Learned estimates of DFT results for materials that may not exist (not first-principles results):

ML-PBEsol run on ScRh3Si7 (R-3c) finished: resistivity at 300 K = 49 μΩ cm
ML-r2SCAN run on BaAl2Fe2SnAu11 (C2/m) finished: resistivity at 300 K = 42.5 μΩ cm
ML-r2SCAN run on Lu4In15AgAs19Se (P4/nmm) finished: resistivity at 300 K = 74 μΩ cm
ML-r2SCAN run on SrAgY4 (Cmcm) finished: resistivity at 300 K = 131 μΩ cm
ML-r2SCAN run on Co3Si5 (Cmcm) finished: resistivity at 300 K = 16.9 μΩ cm
ML-PBEsol+SOC run on Y2Tl (P-62m) finished: resistivity at 300 K = 105 μΩ cm
ML-r2SCAN run on InTi4C3 (Cm) finished: resistivity at 300 K = 26.2 μΩ cm
ML-r2SCAN run on NiGa2 (Im-3m) finished: resistivity at 300 K = 9.2 μΩ cm